Approximate values from a learned model for known or invented materials (not calculations):

- tetragonal HfGa2Al3 [P-4m2, #115], gallium–hafnium anti-site defect pair, charge: 0: ML-DFT-r2SCAN formation energy of a close antisite pair 1.74 eV
- amorphous S62Sc38 oxynitride with 40% N: ML-r2SCAN with HSE06's shift (remark: a learned potential made the glass; this method failed a lab check) estimated Eg (Tauc) 4.01 eV
- (100)-oriented monoclinic Y2Zn3N4 surface [P2_1/m, #11]: ML-DFT-r2SCAN VBM depth below vacuum 4.06 eV
- GaAs/In0.5Al0.5As0.75P0.25 heterostructure, strained to In0.375Ga0.625As (001): ML-HSE06 with spin–orbit coupling (remark: this method failed a lab check) VBM of the first layer relative to the second layer 0.47 eV
- trigonal K2Na3Ga15Co6Rh4 [P3m1, #156]: ML-DFT-r2SCAN bulk modulus B 44.6 GPa
- monoclinic Ba3SnAs3 [P2_1/c, #14], at 300 K: ML-r2SCAN+rVV10 isotopically pure lattice thermal conductivity 0.64 W/(m K)
- SnS monolayer supported on W(111): ML-r2SCAN+rVV10 with HSE06 band edges (remark: this method failed a lab check) n-SBH 0.83 eV
- monoclinic Ba2OPb3 [Cm, #8]: ML-DFT-r2SCAN bulk modulus B 30.7 GPa